{"formula": "Ra3Sr4CaCu4O12", "sg": "P-3", "xc": "ML-r2SCAN and HSE06", "electronic permittivity": 4.18}
{"formula": "PbPuV2O8", "sg": "C2/m", "xc": "ML-HSE06", "electronic permittivity": 4.22}
{"formula": "CeIn7SbTe2Se20", "sg": "P-1", "xc": "ML-HSE06", "electronic permittivity": 8.7}
{"formula": "Nb10Al2In3Co10Bi5", "sg": "I-42d", "xc": "ML-r2SCANh", "electronic permittivity": 21.2}
{"formula": "MgAl2C2", "sg": "P-3m1", "xc": "ML-HSE06", "electronic permittivity": 7.10}
{"formula": "Zr7Zn3Hg2Bi14O40", "sg": "C2", "xc": "ML-r2SCAN", "electronic permittivity by r2SCAN": 5.50}
{"formula": "ZnRh2SiS6", "sg": "Imma", "xc": "ML-r2SCAN and r2SCAN+rVV10", "electronic permittivity": 10.4}
{"formula": "RbBiSnS4", "sg": "P21/c", "xc": "ML-HSE06", "electronic permittivity": 5.84}
{"formula": "AgMn(AsO4)2", "sg": "P-3", "xc": "ML-HSE06", "electronic permittivity": 4.96}
{"formula": "Ba2FeO4", "sg": "Pnma", "xc": "ML-r2SCAN+U and PBEsol+U", "electronic permittivity": 5.13}
{"formula": "InNb3O6", "sg": "P6322", "xc": "ML-r2SCAN+U and HSE06", "electronic permittivity": 7.84}
{"formula": "CaNd4TiCrCdO12", "sg": "C2", "xc": "ML-HSE06", "electronic permittivity": 4.48}
{"formula": "Na3FeSe3", "sg": "Cmme", "xc": "ML-r2SCAN", "electronic permittivity by r2SCAN": 5.01}
{"formula": "V6WSe11S3", "sg": "R3", "xc": "ML-r2SCAN", "electronic permittivity": 15.9}
{"formula": "Zn3WO5", "sg": "P1", "xc": "ML-r2SCAN", "electronic permittivity": 6.18}
{"formula": "CsSbSe2", "sg": "C2/c", "xc": "ML-r2SCAN", "electronic permittivity by r2SCAN": 5.34}
{"formula": "CaTaF7", "sg": "P21/m", "xc": "ML-HSE06", "electronic permittivity": 2.35}
{"formula": "Al8BiP7", "sg": "P-1", "xc": "ML-HSEsol", "electronic permittivity": 8.2}
{"formula": "SiTe2", "sg": "C2/m", "xc": "ML-HSE06", "electronic permittivity": 7.08}
{"formula": "K2WO4", "sg": "C2", "xc": "ML-r2SCAN", "electronic permittivity by r2SCAN": 2.53}
{"formula": "C4O2F12", "sg": "P21/c", "xc": "ML-r2SCAN", "electronic permittivity by r2SCAN": 1.91}
{"formula": "Cu16Si8PoSe16S7", "sg": "Pm", "xc": "ML-r2SCAN", "electronic permittivity by r2SCAN": 8.8}
{"formula": "LiSbO2(AsO4)·4H2O", "sg": "P4/n", "xc": "ML-HSE06", "electronic permittivity": 2.55}
{"formula": "Ac2(TeO4)3", "sg": "Pbcn", "xc": "ML-HSE06", "electronic permittivity": 3.08}